Estimates, from a fitted model

Table. ML-estimated volume per atom [Å³].
Ti9Ni2As10: 16.5
Cs2GeSe3: 38
Ba0.52Sr0.48TiO3: 12.4
TeAsBr: 29
KCuHSeO5: 13.0
GeO8Ta4: 12.3
Cu2H11C5SBr2N: 11.9
Sc6AgSe2: 21
Pnnm Zr7Br16: 27
Ce5Si12Ru19: 15.5
Bi3W4Cl5O10: 18.4
KMg3TaO6: 12.3
K2Sn3As3: 30
H2PbTi4O4N4: 11.1
CdH8O4F2: 9.0
Cs3Al4I2O8F9: 16.0
La2V2H9O11N: 10.4
Fe2GeH12S3O19: 9.6
BaPt2Pb2WS8: 24
Ba4GaSbO8: 16.0
Cs2Cd3S4: 29
Y5Zn4: 24
SmZnSe2ClO6: 16.0
La4V5Ge4O22: 12.2
K2Mg3Ge2S8: 24
SrTaCo: 23
Fe0.25TiS1.7I0.3 (C2/m, no. 12): 20
AlSnAsSe: 25
Tl0.2Na0.8HS: 19.3
Hg0.94Ba2CuS0.05O4.03: 18.1
Sr4Nb2GaAs5: 26
ErNbBa2O6: 14.9